Task: estimate the ML-r²SCAN+rVV10 result for Y8As3TeS4 (space group R-3m).
Answer: interband ε2 (1.5 eV) 2.83

Task: estimate the ML-r2SCAN result for SrPt7 (space group Fm-3m).
Answer: interband ε2 (1.5 eV) 26.5

Q: What does ML-r2SCAN give for monoclinic Ta4Sc5Rh2 (space group C2/m, monoclinic)?
A: The interband ε2 (1.5 eV) is 27.5.

Task: estimate the ML-r2SCAN result for orthorhombic Ti3B5C (space group Pmmm, orthorhombic).
Answer: interband ε2 (1.5 eV) 22.8